Machine-learning estimates for known or invented materials

At the ML-r2SCAN meta-GGA level, neutral v_S in RbBa2Sr2Ca2H5S4 (C2/m, no. 12) (in the sulfur-rich limit) shows a ΔEf of 4.9 eV.

At the ML-HSE06 with spin-orbit coupling where it matters, averaged at 300 K, over all directions level, RbKAgBi (Amm2, no. 38) (carriers: holes) shows an average hole effective mass (HSE06) of 1.8 mₑ.

At the ML-r2SCAN+rVV10 level, Tb(0001) with a CaWO4(001) overlayer (remark: this method failed a lab check) shows a W_sep of 2.3 J/m2.

According to ML-r2SCAN+rVV10, a-As9Sb50Se41 (remark: a learned potential made the glass) has an energy of formation ΔEf of -0.1 eV per atom.

At the ML model of a learned potential level, a-Si0.56La0.27Al0.17O1.295N0.324 shows a density of 3.8 g/cm^3.

At the ML-r2SCAN meta-GGA level, Mo alloyed with Sr (T = 700 K) shows a free energy of grain boundary segregation of -2.2 eV.

At the ML-r2SCAN meta-GGA level, 3C-SiC(100) contacted by Ru2B3 shows an interface energy of 1.6 J/m2.

According to ML-r2SCAN with HSE06 band edges, v_O in Te24O49 (P1, no. 1) (at the allowed chemical potentials that minimize its formation energy) (remark: further charges may be stable) has a defect formation energy at mid-gap of 1.0 eV.

At the ML-r2SCAN meta-GGA level, Fe5PSi4 (P-3m1, no. 164) shows an E_f of -0.3 eV per atom.

According to ML-r2SCAN meta-GGA, BaAu2ZnIn (I-4m2, no. 119) has a shear modulus of elasticity of 14 GPa.

At the ML-r2SCAN+rVV10 level, Mg2Cd2SSe3 (C2) shows a shear modulus of elasticity of 16 GPa.

According to ML-r2SCAN+rVV10, Pm-3m YZn(110) on P21/c ZrO2(11-1) (remark: this method failed a lab check) has a W_sep of 1.7 J/m2.